intermetallic ScSnRu is associated with an ML-estimated total thermal conductivity of 9.9 W/(m K).